These calculated values have been blurred a little, so none is exact.

For interstitial Cu at the Ge/Si(111) interface (1.95×10¹⁴ per cm²) (remark: another sort of site lies lower), the approximate hybrid DFT (HSE06) ΔE (interstitial in Ge bulk minus main interface site) is about 0.43 eV.
Estimated ΔE (interstitial in Ge bulk minus main interface site) for F_i at the GaAs/Ge(001) heterointerface (1.55×10¹⁴ per cm²) (approximate hybrid DFT (HSE06)): about 0.56 eV.
Question: For the Si₀.₅Ge₀.₅/Si(001) heterostructure with an interfacial Ge or Si atom replaced by Be (1.69×10¹⁴ per cm²) (remark: the alloy is an ordered stand-in), what is the ΔE (substituting for Si in Si₀.₅Ge₀.₅ atomic layer 2, relative to the main interface site) in approximate hybrid DFT (HSE06)? Answer: about 0.01 eV.
Method: approximate DFT (r2SCAN); property: E(Si site, 1st atomic layer of Si₀.₇₅Ge₀.₂₅) − E(main interface site); structure: the Si₀.₇₅Ge₀.₂₅/Si(110) heterostructure with an interfacial Ge or Si atom replaced by Mg (1.19×10¹⁴ per cm²) (remark: another sort of site lies lower; the alloy is an ordered stand-in); value: about -0.01 eV.
Going by approximate hybrid DFT (HSE06), the energy for N-site substitution in the GaN interior with respect to the main interfacial site for C in place of N at the interface of AlN on GaN(0001) (2.85×10¹⁴ per cm²) should be about 0.04 eV.
Approximate hybrid DFT (HSE06) puts the ΔE (substituting for Ga in GaAs atomic layer 2, relative to the main interface site) for a substitutional Si impurity (Al or Ga site) at the Al₀.₅Ga₀.₅As/GaAs(001) interface (1.56×10¹⁴ per cm²) at 0.0 eV.
Approximate hybrid DFT (HSE06) puts the energy for Ga-site substitution in the GaAs interior with respect to the main interfacial site for a substitutional Si impurity (Ga or In site) at the In₀.₅Ga₀.₅P/GaAs(001) interface (1.56×10¹⁴ per cm²) at 0.1 eV.
Entry for Cd in place of Al or Ga at the interface of AlAs on GaAs(001) (1.56×10¹⁴ per cm²): approximate hybrid DFT (HSE06) energy for Ga-site substitution in the GaAs interior with respect to the main interfacial site = about -0.05 eV.
According to approximate DFT (r2SCAN), the relative energy (Si site in the 2nd Si atomic layer vs. main interface site) for As_Si at the GaP/Si(001) heterointerface (1.69×10¹⁴ per cm²) equals about -0.04 eV.
Note on N in place of Ge or Si at the interface of Si0.5Ge0.5 on Si(110) (1.19×10¹⁴ per cm²) (remark: another sort of site lies lower; the alloy is an ordered stand-in): energy for Ge-site substitution in the Si₀.₅Ge₀.₅ interior with respect to the main interfacial site with approximate hybrid DFT (HSE06) is 0.06 eV.
Applied to As in place of Ge or Si at the interface of Si0.5Ge0.5 on Si(111) (1.95×10¹⁴ per cm²) (remark: the alloy is an ordered stand-in), approximate hybrid DFT (HSE06) gives the energy at the substitutional site in the third Si atomic layer relative to the main interface site as 0.02 eV.
